Machine-learning estimates, not calculations

With ML-estimated r2SCAN+rVV10, we obtain for P4/mbm V3B2(201) on P6/mmm LaGa2(10-11) an interfacial work of separation of 2.77 J m-2.
With ML-estimated r2SCAN+rVV10, we obtain for CsCl-type YbPd(110) on an orthorhombic Sc$_{2}$Te$_{3}$(001) substrate (remark: this method failed a lab check: work of separation) an interfacial work of separation of 1.23 J m-2.
Calculations on tetragonal YSi$_{2}$(103) on a tetragonal AgInS$_{2}$(101) substrate with ML-estimated r2SCAN+rVV10 (remark: this method failed a lab check: work of separation) yield an interfacial work of separation of 0.92 J m-2.
With ML-estimated r2SCAN+rVV10, we obtain for I4/mcm CoSn2(110) on P212121 ZnO2H2(001) (remark: this method failed a lab check: work of separation) an interfacial work of separation of 0.91 J m-2.
With ML-estimated r2SCAN+rVV10, we obtain for Chevrel-phase Mo$_{3}$Te$_{4}$(10-11) on a cubic LiCl(100) substrate (remark: this method failed a lab check: work of separation) an interfacial work of separation of 0.31 J m-2.
With ML-estimated r2SCAN+rVV10, we obtain for rock-salt NbN(100) on an α-Ga(001) substrate an interfacial work of separation of 1.47 J m-2.
Calculations on F-43m BeS(110) on P42/mnm ZnF2(101) with ML-estimated r2SCAN+rVV10 yield an interfacial work of separation of 1.49 J m-2.
Calculations on trigonal BeF$_{2}$(10-11) on a monoclinic NdCuS$_{2}$(001) substrate with ML-estimated r2SCAN+rVV10 yield an interfacial work of separation of 0.84 J m-2.
With ML-estimated r2SCAN+rVV10, we obtain for Ca(111) deposited on YF$_{3}$(010) (remark: this method failed a lab check: a work of adhesion's change between two substrates) an interfacial work of separation of 0.57 J m-2.
Calculations on cubic K$_{2}$O(110) on a marcasite-type OsSb$_{2}$(110) substrate with ML-estimated r2SCAN+rVV10 yield an interfacial work of separation of 1.17 J m-2.
With ML-estimated r2SCAN+rVV10, we obtain for orthorhombic CaNb$_{2}$O$_{4}$(100) on a cubic GaAs(110) substrate an interfacial work of separation of 0.96 J m-2.
Calculations on α-Ti$_{2}$Se(100) on a cubic NaBr(110) substrate with ML-estimated r2SCAN+rVV10 (remark: this method failed a lab check: work of separation) yield an interfacial work of separation of 0.62 J m-2.
Calculations on hexagonal Zr$_{5}$Si$_{3}$(10-10) on a hexagonal YSi$_{2}$(10-10) substrate with ML-estimated r2SCAN+rVV10 yield an interfacial work of separation of 3.32 J m-2.
With ML-estimated r2SCAN+rVV10, we obtain for Pnma Pt2Ge3(001) on I4/mmm Pt2Si(101) an interfacial work of separation of 2.19 J m-2.
Calculations on Pm-3m CoGa(110) on P63/mmc MnBi(10-10) with ML-estimated r2SCAN+rVV10 yield an interfacial work of separation of 1.67 J m-2.
Calculations on hexagonal SrPd$_{5}$(11-21) on a B2 TmTl(111) substrate with ML-estimated r2SCAN+rVV10 yield an interfacial work of separation of 3.17 J m-2.
With ML-estimated r2SCAN+rVV10, we obtain for monoclinic ZrTe$_{3}$(001) on a monoclinic Ba$_{2}$ZnO$_{3}$(001) substrate (remark: this method failed a lab check: work of separation) an interfacial work of separation of 0.46 J m-2.
Calculations on I41md TaP(103) on Cmcm TaB(010) with ML-estimated r2SCAN+rVV10 yield an interfacial work of separation of 4.89 J m-2.
Calculations on P4/mmm MnPt(001) on I4/mcm Zr2Si(211) with ML-estimated r2SCAN+rVV10 yield an interfacial work of separation of 3.58 J m-2.
Calculations on antifluorite Rh$_{2}$P(110) on an oP$_{10}$-CrB$_{4}$(100) substrate with ML-estimated r2SCAN+rVV10 yield an interfacial work of separation of 3.65 J m-2.
Calculations on tetragonal TaRu(101) on a monoclinic Zn$_{2}$V$_{2}$O$_{7}$(110) substrate with ML-estimated r2SCAN+rVV10 (remark: this method failed a lab check: work of separation) yield an interfacial work of separation of 2.46 J m-2.
With ML-estimated r2SCAN+rVV10, we obtain for cubic HoTl(110) on a cubic YIr$_{2}$(110) substrate an interfacial work of separation of 3.58 J m-2.
Calculations on rhombohedral PdCoO$_{2}$(0001) on a rhombohedral MgB$_{9}$N(0001) substrate with ML-estimated r2SCAN+rVV10 (remark: this method failed a lab check: work of separation) yield an interfacial work of separation of 5.27 J m-2.
Calculations on hexagonal close-packed Lu(0001) on a face-centered cubic Pt(111) substrate with ML-estimated r2SCAN+rVV10 yield an interfacial work of separation of 5.68 J m-2.
With ML-estimated r2SCAN+rVV10, we obtain for monoclinic BaBiO$_{3}$(10-1) on a monoclinic TiS$_{3}$(001) substrate an interfacial work of separation of 0.59 J m-2.
With ML-estimated r2SCAN+rVV10, we obtain for cubic MgAu(111) on a MoSi2-type OsAl$_{2}$(001) substrate (remark: this method failed a lab check: work of separation) an interfacial work of separation of 2.51 J m-2.
With ML-estimated r2SCAN+rVV10, we obtain for Pm-3m YPt3(110) on Fdd2 Ba3P4(010) (remark: this method failed a lab check: work of separation) an interfacial work of separation of 2.78 J m-2.
Calculations on I41/amd Sn(100) on R-3m Bi4Te3(10-14) with ML-estimated r2SCAN+rVV10 (remark: this method failed a lab check: work of separation) yield an interfacial work of separation of 0.71 J m-2.
With ML-estimated r2SCAN+rVV10, we obtain for P-3m1 Co2AlSi2(0001) on P63/mmc ScAl3C3(0001) (remark: this method failed a lab check: work of separation) an interfacial work of separation of 1.86 J m-2.
With ML-estimated r2SCAN+rVV10, we obtain for Tl(0001) deposited on BaSO$_{4}$(100) (remark: this method failed a lab check: a work of adhesion's change between two substrates) an interfacial work of separation of 0.42 J m-2.
Calculations on I-4 BAsO4(100) on Fm-3m BaO(100) with ML-estimated r2SCAN+rVV10 yield an interfacial work of separation of 0.53 J m-2.
Calculations on tetragonal InGaAs$_{2}$(100) [zincblende (110)] on a tetragonal Ba$_{2}$CaWO$_{6}$(112) substrate with ML-estimated r2SCAN+rVV10 yield an interfacial work of separation of 0.93 J m-2.